compound, space group, case, functional, remark, result
Pnnm FeAs2(101) on Pm-3m LiTl(100), -, -, ML-r2SCAN+rVV10, this method failed a lab check, work of separation 1.80 J/m²
Ca5S6, C2/m, (10-1) surface, ML-r2SCAN, -, surface energy 0.45 J/m2
tetragonal As3CaPt, "P4/n, no. 85", -, ML-r2SCAN, -, estimated band gap 0.00 eV
monolayer ZrSe2 supported on AuIn2(111), -, -, ML-r2SCAN+rVV10, -, unrelaxed work of separation 0.57 J/m²